Output of a DFT surrogate

Crystal	Symmetry	Theory	Shear elastic modulus [GPa]
hexagonal LuIr3Sn2	#183	ML-DFT-r2SCAN	82